Predictions of a model fitted to DFT (not calculations)

[ML-DFT-r2SCAN] V₂W₃ in P4/mmm: A^U = 0.42
[ML-DFT-r2SCAN] Hf₄S₂₀Tm₃Y₂Zr₆ in C2/m: A^U = 0.61
[ML-r2SCAN+U] CaLaMgWO6 in Pc: A^U = 0.173
[ML-DFT-r2SCAN] Ca2PtB10 in Pbam: A^U = 0.92
[ML-DFT-r2SCAN] Pd₂SnY₂ in Immm: A^U = 0.68
[ML-DFT-r2SCAN] NiSc₈Sn₂ in Immm: A^U = 0.49
[ML-DFT-r2SCAN] O₄PbPu in Pbcm: A^U = 1.32
[ML-DFT-r2SCAN] RbCo16Sn2 in Cmmm: A^U = 2.35